In place of calculations or measurements, all entries below give a machine-learned model's estimate of what the named method would yield. Some random noise has been added.

Estimated HSE06 hybrid DFT | a Ca–F defect pair (Ca_Al–F_i) in θ-alumina | E_bind (energy cost of separating the pair) for neutral pair from neutral constituents | 0.99 eV
Property: binding energy of the complex for neutral defects (energy released on pairing); system: Br on O's site next to H on O's site in alpha-quartz GeO2 (P3121); estimated HSE06 hybrid DFT value: 2.7 eV.
System: the complex formed by Sc at an interstitial site and Ga-site C in zinc-blende GaAs (F-43m); functional: estimated HSE06 hybrid DFT; association energy (energy released on pairing) for neutral defects: 1.53 eV.
Within estimated HSE06 hybrid DFT, the Eb (> 0 is attractive) for neutral pair from neutral constituents for a F_O-Ca_Al pair in θ-Al2O3 (C2/m) comes to 6.1 eV.
The binding energy (energy released when two neutral defects form a neutral pair) obtained with estimated HSE06 hybrid DFT for 1L-MoTe₂ containing one Zn atom in place of a host Te atom and a single C atom replacing Mo as nearest neighbours is about 1.8 eV.
